compound & method & remark & n-type SBH [eV] \\
\hline
Pmmn RuB2(110) on P-3m1 SnS2(0001) & ML-r²SCAN+rVV10 with HSE06 band edges & this method failed a lab check & 0.5 \\
monoclinic Ta2Se3(10-1)/cubic Rb2S(110), coincidence cell 3 & ML-r²SCAN+rVV10 with HSE06 band edges & this method failed a lab check & 1.6 \\
tetragonal Hf3Te2(001)/hexagonal AlN(10-10), coincidence cell 2 & ML-r²SCAN+rVV10 with HSE06 band edges & this method failed a lab check & 3.5 \\
cubic Ag(111)/tetragonal CdAs2(110), coincidence cell 2 & ML-r²SCAN+rVV10 with HSE06 band edges & this method failed a lab check & 0.2 \\
cubic ErMg(110)/cubic SrCl2(111) & ML-r²SCAN+rVV10 with HSE06 band edges & this method failed a lab check; 4f levels left out & 1.4 \\
trigonal PdTe2(0001)/hexagonal MoS2(0001) & ML-r²SCAN+rVV10 with HSE06 band edges & this method failed a lab check & 0.6 \\
cubic Ag(111)/hexagonal AlN(10-10), coincidence cell 2 & ML-r²SCAN+rVV10 with HSE06 band edges & this method failed a lab check & 3.1 \\
hexagonal Hf2S(10-10)/orthorhombic Cu2HgSiS4(110) & ML-r²SCAN+rVV10 with HSE06 band edges & this method failed a lab check & 0.6 \\